ML-r2SCAN+rVV10 with HSE06 band edges gives hexagonal InGaO3 (10-12) on cubic Ge (110) a band offset VBM(InGaO3) − VBM(Ge) of -3.59 eV.

ML-r2SCAN+rVV10 with HSE06 band edges gives Fm-3m RbI(100) on I4/mmm Rb2CaH4(001) a band offset VBM(RbI) − VBM(Rb2CaH4) of -0.58 eV.

ML-r2SCAN+rVV10 with HSE06 band edges gives orthorhombic Rb2PtS2 (001) on scheelite-type SrZnF4 (001), coincidence cell 2 a band offset VBM(Rb2PtS2) − VBM(SrZnF4) of 6.42 eV.

ML-r2SCAN+rVV10 with HSE06 band edges gives Fm-3m Li2S(110) on F-43m AgI(110) a band offset VBM(Li2S) − VBM(AgI) of -0.62 eV.

ML-r2SCAN+rVV10 with HSE06 band edges gives tetragonal KAgO (211) on monoclinic ZrO2 (110) a band offset VBM(KAgO) − VBM(ZrO2) of 0.62 eV.

ML-r2SCAN+rVV10 with HSE06 band edges gives α-Li2O (111) on zircon-type HfSiO4 (110) a band offset VBM(Li2O) − VBM(HfSiO4) of 2.80 eV.

ML-r2SCAN+rVV10 with HSE06 band edges predicts that cubic RbI (110) on orthorhombic BaI2 (101), coincidence cell 3 has a band offset VBM(RbI) − VBM(BaI2) of -0.21 eV.

ML-r2SCAN+rVV10 with HSE06 band edges gives P31c Si3N4(10-10) on Cmc21 Bi2GeO5(100) a band offset VBM(Si3N4) − VBM(Bi2GeO5) of 1.13 eV.

ML-r2SCAN+rVV10 with HSE06 band edges predicts that I4/mmm Rb2HgO2(001) on I4/mmm Cs2HgO2(001) has a band offset VBM(Rb2HgO2) − VBM(Cs2HgO2) of 0.05 eV.

ML-r2SCAN+rVV10 with HSE06 band edges predicts that cubic ZnSe (110) on cubic CuBr (110) has a band offset VBM(ZnSe) − VBM(CuBr) of -0.43 eV.

ML-r2SCAN+rVV10 with HSE06 band edges gives R-3m LiCoO2(0001) on P42/mnm TiO2(110) a band offset VBM(LiCoO2) − VBM(TiO2) of 1.42 eV.

ML-r2SCAN+rVV10 with HSE06 band edges predicts that tetragonal CuGaSe2 (110) on cubic Si (111), coincidence cell 4 has a band offset VBM(CuGaSe2) − VBM(Si) of -0.48 eV.

ML-r2SCAN+rVV10 with HSE06 band edges predicts that Fm-3m MgS(100) on Fm-3m K2PtCl6(111) has a band offset VBM(MgS) − VBM(K2PtCl6) of 1.79 eV.

ML-r2SCAN+rVV10 with HSE06 band edges predicts that P63mc PbI2(0001) on R-3m Sr2NI(10-14) has a band offset VBM(PbI2) − VBM(Sr2NI) of -2.08 eV.

ML-r2SCAN+rVV10 with HSE06 band edges predicts that trigonal MgCl2 (0001) on orthorhombic YCrO3 (001) has a band offset VBM(MgCl2) − VBM(YCrO3) of -3.38 eV.

ML-r2SCAN+rVV10 with HSE06 band edges gives cubic SrTiO3 (100) on monoclinic AlGa3N4 (010) [wurtzite (11-20)] a band offset VBM(SrTiO3) − VBM(AlGa3N4) of -0.97 eV.

ML-r2SCAN+rVV10 with HSE06 band edges predicts that cubic ZrOS (100) on hexagonal Si3N4 (10-10) has a band offset VBM(ZrOS) − VBM(Si3N4) of -0.14 eV.

ML-r2SCAN+rVV10 with HSE06 band edges gives Ibam Ba2ZnAs2(110) on F-43m NbRuSb(110) a band offset VBM(Ba2ZnAs2) − VBM(NbRuSb) of -0.04 eV.

ML-r2SCAN+rVV10 with HSE06 band edges predicts that GaSe (0001) [P6_3/mmc] on cubic ZnSe (110) has a band offset VBM(GaSe) − VBM(ZnSe) of 0.67 eV.

ML-r2SCAN+rVV10 with HSE06 band edges gives rhombohedral RbLaSe2 (0001) on monoclinic SrNb2O6 (010), coincidence cell 2 a band offset VBM(RbLaSe2) − VBM(SrNb2O6) of 4.00 eV.

ML-r2SCAN+rVV10 with HSE06 band edges gives orthorhombic SrSi6N8 (100) on cubic Na2Se (110) a band offset VBM(SrSi6N8) − VBM(Na2Se) of -0.40 eV.

ML-r2SCAN+rVV10 with HSE06 band edges gives P-3m1 MgBr2(0001) on Fm-3m SnF3(111) a band offset VBM(MgBr2) − VBM(SnF3) of -0.53 eV.

ML-r2SCAN+rVV10 with HSE06 band edges gives orthorhombic SrSi6N8 (110) on orthorhombic AlGaN2 (100) [wurtzite (11-20)] a band offset VBM(SrSi6N8) − VBM(AlGaN2) of 0.27 eV.

ML-r2SCAN+rVV10 with HSE06 band edges gives cubic Si (100) on orthorhombic SrN6 (001) a band offset VBM(Si) − VBM(SrN6) of 2.79 eV.